Values estimated by a neural network for known or invented materials.

fcc Ga, dilute Hf solute by ML-r2SCAN -> enthalpy of solution from the pure element -0.98 eV
cubic Ni<sub>3</sub>Cu (Pm-3m) by ML-r2SCAN -> direction-averaged coefficient of linear thermal expansion (CLTE) at 300 K 12.0 ×10⁻⁶ K⁻¹